# Output of a DFT surrogate for known or invented materials (not simulated directly)

the β-Al$_{0.5}$In$_{0.25}$Ga$_{1.25}$O$_{3}$–β-Ga$_{0.5}$Al$_{1.5}$O$_{3}$ heterointerface on β-Al$_{0.25}$Ga$_{1.75}$O$_{3}$(−201) was studied in an ML model of a dielectric-dependent hybrid+SOC (remark: this method failed a lab check), where its hole barrier from β-Al$_{0.5}$In$_{0.25}$Ga$_{1.25}$O$_{3}$ into β-Al$_{1.5}$Ga$_{0.5}$O$_{3}$ equals 0.55 eV.
Within ML-r²SCAN+rVV10, Ba2Sr4Sm3Ga3Se15 (space group P4212) (remark: without LO-TO splitting) is found to have an ω$_{max}$(Γ) of 282 cm-1.
crystalline AuNbN$_{2}$/ZrO$_{2}$ was studied in ML-r2SCAN meta-GGA (remark: a learned potential made the glass), where its work of separation W$_{sep}$ without relaxation equals 1.87 J/m².
CuH$_{28}$C$_{19}$N$_{4}$O$_{8}$ (space group P-1, no. 2) was studied in ML-HSE06 hybrid DFT, where its estimated band gap E$_{g}$ equals 3.81 eV.
Dy$_{2}$Mn$_{3}$Co$_{7}$ (space group P-3m1, no. 164) was studied in ML-r2SCAN meta-GGA, where its shear modulus equals 47.8 GPa.
Na$_{6}$Ga$_{5}$Ni$_{4}$Bi$_{3}$O$_{21}$ (space group P1, no. 1) was studied in ML-r²SCAN+U, where its mean linear CTE at room temperature equals 9.7 10⁻⁶/K.
non-crystalline Sb–P–Te–Se (24 at.% Sb, 7 at.% P, 39 at.% Te and 30 at.% Se) was studied in an ML model of a learned potential, where its density equals 5.40 g/cm^3.
Within ML-r2SCAN meta-GGA, Sr$_{3}$Ca$_{2}$Au$_{2}$ (001) (space group C2/m, no. 12) is found to have a surface energy γ of 0.45 J/m².